In place of calculations or measurements, all entries below give a machine-learned model's estimate of what the named method would yield. Some random noise has been added.

With exchange and correlation described by estimated DFT (r2SCAN), the separation energy per unit area (after relaxation, impurity kept on the side that minimizes the energy) for an interface holding 5.9 atoms of hydrogen per square nanometre between Zn(0001) and W<sub>2</sub>C(101) (remark: not checked against measurements) is 1.2 J m⁻².
With exchange and correlation described by estimated hybrid DFT (HSE06), the binding energy of the complex (neutral defects, positive if bound) for the Cl_O-Fe_i associate in rhombohedral LaAlO3 is about 0.2 eV.
For one nickel atom in an interstitial position at the interface of Si(001) with an overlayer of Cr (remark: an idealized interface), the estimated DFT (r2SCAN) interfacial segregation energy is -2.7 eV.
For the Sc_i-P_Ge associate in α-quartz GeO2 (P3121), the association energy (neutral pair from neutral constituents, isolated defects minus complex) expected from estimated hybrid DFT (HSE06) is 0.5 eV.
